| formula | theory | remark | estimated Tauc gap [eV] |
|---|---|---|---|
| amorphous Ta39La32Hf29 oxide | ML-r²SCAN with HSE06's shift | a learned potential made the glass; this method failed a lab check | 5.05 |
| amorphous silicon boron oxynitride (Si0.78B0.22O0.329N1.041) | ML-r²SCAN with HSE06's shift | a learned potential made the glass; this method failed a lab check | 4.60 |